## InBrO₄ in C2/c, monoclinic
ML-r2SCAN+rVV10 results
electron effective mass m*: 0.76 m0

## lisiguangite (BiCuPtS₃), Sn(Bi) defect
ML-r2SCAN with HSE06 band edges results
remark: further charges may be stable
trap level Et − Ev (-1/0): 0.07 eV